ZnAuZrSc (F-43m) by ML-DFT (r2SCAN) → C_abs/V of a small sphere in water (700–1350 nm) 7.85 μm²/μm³
PtRhNiTi (Pmmm) by ML-DFT (r2SCAN) → bulk modulus B 238 GPa
BiNdO3 (Fmmm) by ML-DFT (r2SCAN) → high-frequency edge of the phonon DOS 610 cm^-1
InV2TiSe4 (I-42m) by ML-r2SCAN+U and PBEsol+U → maximum shear piezoelectric coefficient d 11.8 pC/N